Estimated by a model fitted to DFT

| Compound | Symmetry | Case | Functional | Remark | Result |
|---|---|---|---|---|---|
| alpha-Al2O3 | R-3c | Al on O's site next to a vacancy of O | ML-estimated HSE06 | shallow levels aren't counted | acceptor level (0/−) above Ev 5.06 eV |
| rutile tin(IV) oxide | P42/mnm, tetragonal | complex of Sn-site In and Sn-site W (InSn–WSn) | ML-HSE06 | shallow levels aren't counted | donor level (+/0) above Ev 2.71 eV |
| monoclinic zirconium(IV) oxide | - | complex of Zr-site In and Zr-site Ta (InZr–TaZr) | ML-HSE06 | - | complex binding energy (n-type limit, EF = Ec, energy released on pairing) 0.06 eV |
| zinc-blende indium monophosphide | F-43m, cubic | complex of P-site Cl and a P antisite on the In site (ClP–PIn) | ML-predicted HSE06 | - | complex binding energy (Cl_{P}⁰ + P_{In}⁰ → (Cl_{P}-P_{In})⁰, energy released on pairing) 1.53 eV |
| ferroelectric orthorhombic hafnium(IV) oxide | - | complex of Hf-site B and Hf-site Be (BHf–BeHf) | ML-predicted HSE06 | shallow levels aren't counted | transition level (4−/5−) above Ev 5.71 eV |
| β-Si3N4 | P63/m | Ba on Si's site next to O on N's site | surrogate HSE06 | - | complex binding energy (neutral defects, energy released on pairing) 4.92 eV |
| SiC | P63mc | Sn migration by the vacancy mechanism, 4H, on C's site, paired with a vacancy of C, charge -2 | estimated r2SCAN | - | migration barrier 4.39 eV |
| Sc2O3 | Ia-3 | Cl migration by the vacancy mechanism, bixbyite, on O's site, paired with a vacancy of O, charge +1 | ML-predicted r2SCAN | - | migration barrier 2.96 eV |
| tungstenite (tungsten(IV) sulfide) | P63/mmc, hexagonal | complex of W-site Al and the W vacancy (AlW–VW) | ML-estimated HSE06 | - | complex binding energy (EF = Ev + Eg/2, energy released on pairing) 0.51 eV |
| diamond-cubic germanium | - | complex of a substitutional Zn atom and an interstitial H atom (Zn_{Ge}–H_{i}) | estimated HSE06 | - | complex binding energy (Zn_{Ge}²⁻ + H_{i}⁺ → (Zn_{Ge}-H_{i})⁻, energy released on pairing) 1.1 eV |
| cubic gallium(III) antimonide | - | complex of the Ga vacancy and an interstitial Li atom (V_{Ga}–Li_{i}) | ML-predicted HSE06 | shallow levels aren't counted | transition level (0/2−) above Ev 0.03 eV |
| wurtzite GaN | P63mc | As on N's site next to Mo on Ga's site | estimated HSE06 | - | complex binding energy (p-type limit, EF = Ev, energy released on pairing) -0.04 eV |
| rhombohedral lithium metatantalate | R3c, rhombohedral | diffusion of interstitial La, 3+ charge state | ML-predicted HSE06 | - | migration barrier 2.83 eV |
| alpha-quartz silicon(IV) oxide | - | complex of Si-site Ga and an interstitial H atom (Ga_{Si}–H_{i}) | ML-estimated HSE06 | - | complex binding energy (Ga_{Si}⁻ + H_{i}⁺ → (Ga_{Si}-H_{i})⁰, energy released on pairing) 1.81 eV |
| wurtzite zinc monoxide | P63mc, hexagonal | complex of Zn-site Ta and an interstitial Be atom (Ta_{Zn}–Be_{i}) | surrogate HSE06 | - | complex binding energy (Ta_{Zn}³⁺ + Be_{i}²⁺ → (Ta_{Zn}-Be_{i})⁵⁺, energy released on pairing) -2.32 eV |
| zinc-blende boron monoarsenide | F-43m, cubic | diffusion of interstitial I, 1+ charge state | ML-estimated r2SCAN | - | migration barrier 1.87 eV |
| c-diindium trioxide | - | complex of In-site Ba and In-site Mo (BaIn–MoIn) | ML-HSE06 | - | complex binding energy (neutral defects, energy released on pairing) 2.49 eV |
| Si | Fd-3m | W migration by the interstitial mechanism, diamond-cubic, charge +1 | ML-estimated r2SCAN | - | migration barrier 1.54 eV |
| hafnium zirconate | Pc, monoclinic | complex of Zr-site Ge and an interstitial C atom (Ge_{Zr}–C_{i}), ordered arrangement of the alloy atoms | ML-HSE06 | - | complex binding energy (Ge_{Zr}⁰ + C_{i}⁴⁺ → (Ge_{Zr}-C_{i})⁴⁺, energy released on pairing) 1.16 eV |
| CuAu-I ordered InGaAs2 | - | complex of Ga-site Ag and As-site F (AgGa–FAs), ordered arrangement of the alloy atoms | estimated HSE06 | - | complex binding energy (Ag_{Ga}²⁻ + F_{As}²⁺ → (Ag_{Ga}-F_{As})⁰, energy released on pairing) 2.01 eV |
| rhombohedral perovskite lanthanum aluminium oxide | - | complex of La-site Mo and O-site N (MoLa–NO) | estimated HSE06 | shallow levels aren't counted | donor level (+/0) above Ev 2.85 eV |
| MgO | Fm-3m | interstitial Cr next to interstitial vanadium (V, which isn't a vacancy) | ML-predicted HSE06 | shallow levels aren't counted | transition level (4+/3+) above Ev 2.3 eV |
| boron nitride | F-43m, cubic | complex of a N antisite on the B site and the B vacancy (NB–VB) | surrogate HSE06 | - | complex binding energy (neutral defects, energy released on pairing) 3.06 eV |
| hexagonal lanthanum sesquioxide | P-3m1, trigonal | complex of La-site Al and La-site Sc (AlLa–ScLa) | estimated HSE06 | - | complex binding energy (neutral defects, energy released on pairing) 0.2 eV |